Estimates for ideal, clean interfaces

Crystal, Theory, Work of separation per unit area [J m⁻²]
kesterite Cu₂ZnSnS₄(100) grown on tetragonal BaHI(001), estimated r2SCAN+rVV10, 0.22
cubic FeRh(100) grown on cubic Ti₂C(100), estimated r2SCAN+rVV10, 4.28